Estimated by a model fitted to DFT

When a substitutional Fe impurity at the Si site paired with a substitutional Sc impurity at the Si site in hafnium orthosilicate (space group I4₁/amd) is calculated with ML-predicted DFT-HSE06, the binding energy (positive if they attract) (Fermi level at mid-gap) is -0.28 eV. When V(Si)-mediated Mo(Si) diffusion in 4H-silicon carbide (space group P6₃mc) (charge state +3) is calculated with ML-predicted DFT-r2SCAN, the migration barrier is 4.96 eV. We ran surrogate DFT-r2SCAN on Zr hopping between interstitial positions in zinc-blende ZnS (space group F4̄3m) (charge state 0) and found that its migration barrier is 1.29 eV. We ran ML-DFT-HSE06 on Ga on O's site next to Sn on La's site in rhombohedral LaAlO3 (space group R-3c) and found that its binding energy (positive if they attract) (Ga_O(+1) + Sn_La(+1) → Ga_O–Sn_La(+2)) is 1.31 eV. We ran ML-predicted DFT-HSE06 on a substitutional Cl impurity at the O site paired with a substitutional Lu impurity at the Ti site in rutile titania (space group P4₂/mnm) and found that its binding energy (positive if they attract) (Fermi level at mid-gap) is 0.04 eV. When a substitutional Be impurity at the Hf site paired with a F interstitial defect in monoclinic hafnia (space group P2₁/c) is calculated with ML-estimated DFT-HSE06 (remark: shallow levels aren't counted), the transition level above valence band (-1/-3) is 2.35 eV. When a substitutional Ca impurity at the Si site paired with a substitutional S impurity at the O site in sinoite (disilicon dinitride oxide) is calculated with ML-estimated DFT-HSE06, the binding energy (positive if they attract) (Ca_Si(+1) + S_O(+1) → Ca_Si–S_O(+2)) is 3.7 eV. We ran ML-DFT-HSE06 on a substitutional P impurity at the O site paired with a substitutional Ti impurity at the Ge site in quartz-type germania and found that its binding energy (positive if they attract) (P_O(+3) + Ti_Ge(+1) → P_O–Ti_Ge(+4)) is 1.44 eV. We ran estimated DFT-HSE06 on a substitutional Be impurity at the In site paired with a substitutional La impurity at the In site in indium(III) phosphide and found that its binding energy (positive if they attract) (Fermi level at mid-gap) is 0.2 eV. When Pd hopping between interstitial positions in bixbyite scandia (space group Ia3̄) (charge state +2) is calculated with ML-DFT-HSE06, the migration barrier is 2 eV. We ran ML-predicted DFT-HSE06 on a substitutional Zn impurity at the Al site paired with a Na interstitial defect in alpha-aluminum oxide and found that its binding energy (positive if they attract) (between neutral defects) is 7.7 eV. When a substitutional C impurity at the Mg site paired with an O monovacancy in magnesia is calculated with surrogate DFT-HSE06 (remark: shallow levels aren't counted), the transition level above valence band (-1/-2) is 5.63 eV. When Be on Zr's site next to Ge on Zr's site in monoclinic ZrO2 (space group P21/c) is calculated with ML-predicted DFT-HSE06, the binding energy (positive if they attract) (Be_Zr(+1) + Ge_Zr(0) → Be_Zr–Ge_Zr(+1)) is 0.77 eV. When Bi migration by the interstitial mechanism in Y2O3 (space group Ia-3) (bixbyite, charge +3) is calculated with estimated DFT-HSE06, the migration barrier is 1.8 eV. We ran estimated DFT-HSE06 on Ag on Si's site next to interstitial Na in diamond cubic Si (space group Fd-3m) and found that its binding energy (positive if they attract) (Ag_Si(0) + Na_i(+1) → Ag_Si–Na_i(+1)) is 0.37 eV. When a Cr interstitial defect paired with a Na interstitial defect in 2H-molybdenum disulphide (space group P6₃/mmc) is calculated with ML-DFT-HSE06, the binding energy (positive if they attract) (Cr_i(0) + Na_i(+1) → Cr_i–Na_i(+1)) is 0.17 eV. When a substitutional C impurity at the B site paired with a substitutional Si impurity at the B site in boron nitride (space group F4̄3m) is calculated with estimated DFT-HSE06, the binding energy (positive if they attract) (Fermi level at the valence band's top) is -0.78 eV. We ran ML-estimated DFT-HSE06 on Ga on Sn's site next to Hf on Sn's site in alpha-SnO (space group P4/nmm) and found that its binding energy (positive if they attract) (between neutral defects) is 0.06 eV. When Sb on Zr's site next to interstitial F in ZrSiO4 (space group I41/amd) is calculated with ML-predicted DFT-HSE06 (remark: shallow levels aren't counted), the transition level above valence band (0/-2) is 4.47 eV. We ran ML-DFT-HSE06 on a Be interstitial defect paired with a Fe interstitial defect in β-silicon nitride (remark: shallow levels aren't counted) and found that its transition level above valence band (+1/0) is 3.17 eV. When a substitutional As impurity at the Si site paired with a K interstitial defect in low quartz (silicon dioxide) is calculated with surrogate DFT-HSE06 (remark: shallow levels aren't counted), the transition level above valence band (0/-2) is 7.1 eV. We ran ML-estimated DFT-HSE06 on a substitutional Ti impurity at the Zn site paired with a K interstitial defect in zinc(II) oxide and found that its binding energy (positive if they attract) (Fermi level at the conduction band's bottom) is -0.3 eV. We ran surrogate DFT-HSE06 on a substitutional Hf impurity at the Sn site paired with a substitutional Nb impurity at the Sn site in rutile stannic oxide and found that its binding energy (positive if they attract) (Hf_Sn(0) + Nb_Sn(+1) → Hf_Sn–Nb_Sn(+1)) is 0.16 eV. When an O monovacancy paired with a C interstitial defect in wurtzite beryllia is calculated with estimated DFT-HSE06 (remark: shallow levels aren't counted), the transition level above valence band (+1/0) is 4.92 eV. When Sb hopping between interstitial positions in fluorite-type calcium fluoride (space group Fm3̄m) (charge state +5) is calculated with ML-estimated DFT-HSE06, the migration barrier is 2.87 eV. When C on Zr's site next to P on Hf's site in HfZrO4 (space group Pc) (an ordered alloy) is calculated with ML-estimated DFT-HSE06 (remark: shallow levels aren't counted), the transition level above valence band (+2/+1) is 0.94 eV. When V(Ti)-mediated Ge(Ti) diffusion in rock-salt titanium monocarbide (space group Fm3̄m) is calculated with estimated DFT-r2SCAN, the migration barrier is 4.38 eV. When Be hopping between interstitial positions in zinc telluride (charge state +2) is calculated with ML-predicted DFT-HSE06, the migration barrier is 0.63 eV. When Sn hopping between interstitial positions in bulk 2H-tungsten disulphide (space group P6₃/mmc) (charge state 0) is calculated with surrogate DFT-r2SCAN, the migration barrier is 1.12 eV. We ran surrogate DFT-HSE06 on a substitutional Ca impurity at the Zn site paired with a substitutional Si impurity at the Zn site in IGZO (space group P2/m) (alloy in an ordered configuration) and found that its binding energy (positive if they attract) (Fermi level at the valence band's top) is 0.1 eV. When a substitutional W impurity at the Ga site paired with an O monovacancy in beta-gallium(III) oxide is calculated with ML-predicted DFT-HSE06 (remark: shallow levels aren't counted), the transition level above valence band (+5/+4) is 1.14 eV. When C hopping between interstitial positions in aluminum nitride (charge state 0) is calculated with ML-DFT-r2SCAN, the migration barrier is 1.64 eV.